Approximate values from a learned model.

* Cu (001)–BP (110) interface: ML-r2SCAN+rVV10 with HSE06 band edges electron injection barrier 1.32 eV
* Ga (010)–CeO2 (111) interface: ML-r2SCAN+rVV10 with HSE06 band edges electron injection barrier 0.76 eV
* CuAu(101) on HfO2(210) (polar orthorhombic hafnia structure): ML-r2SCAN+rVV10 with HSE06 band edges electron injection barrier 2.97 eV
* V(110) on Ta2O5(100) (B-type pentoxide structure): ML-r2SCAN+rVV10 with HSE06 band edges electron injection barrier 0.82 eV
* Ta (110)–Y2Si2O7 (110) interface: ML-r2SCAN+rVV10 with HSE06 band edges electron injection barrier 1.84 eV
* K (110)–LaAlO3 (10−14) interface: ML-r2SCAN+rVV10 with HSE06 band edges electron injection barrier 0.49 eV
* Sn (100)–ZnAl2O4 (001) interface: ML-r2SCAN+rVV10 with HSE06 band edges electron injection barrier 2.49 eV
* Re (0001)–quartz-type SiO2 (0001) interface: ML-r2SCAN+rVV10 with HSE06 band edges electron injection barrier 2.68 eV
* Be (0001)–SnO (001) interface: ML-r2SCAN+rVV10 with HSE06 band edges electron injection barrier -0.05 eV
* Ba(110) on LaOCl(001) (matlockite structure): ML-r2SCAN+rVV10 with HSE06 band edges electron injection barrier 0.40 eV
* Rh(001) on Sb2O3(100) (valentinite structure): ML-r2SCAN+rVV10 with HSE06 band edges electron injection barrier 1.60 eV
* Nb(110) on YPO4(100) (zircon structure): ML-r2SCAN+rVV10 with HSE06 band edges electron injection barrier 3.07 eV